{"formula": "Nd2Co7B3", "sg": "P6/mmm", "xc": "ML-DFT (r2SCAN)", "absorption of a small sphere in water (700 to 1350 nm) [μm²/μm³]": 4.19}
{"formula": "PtGe2Te2S2", "sg": "No. 12", "xc": "ML-r2SCAN+SOC", "conduction spin splitting [meV]": 0.0}
{"formula": "YMg2Ga9", "sg": "No. 166", "xc": "ML-DFT (r2SCAN)", "states at Fermi level [per eV per atom]": 0.385}
{"formula": "Tb4Ga3Ir4Rh9", "sg": "No. 156", "xc": "ML-DFT (r2SCAN)", "sunlight absorbed by an opaque piece [%]": 36.2}
{"formula": "MnRuPdZn", "sg": "No. 216", "xc": "ML-DFT (r2SCAN)", "interband ε2 (1.5 eV)": 30.6}
{"formula": "KLiCuSi4O10", "sg": "No. 8", "case": "(912) slab, from the bulk band edges", "xc": "ML-hybrid DFT (HSE06)", "electron affinity [eV]": 3.29}
{"formula": "Cs2CdS2", "sg": "No. 139", "xc": "ML-r2SCAN+rVV10", "electron density of states mass [m_e]": 0.48}
{"formula": "Ca4ScTiGe2", "sg": "No. 123", "xc": "ML-DFT (r2SCAN)", "highest plasma frequency [eV]": 1.85}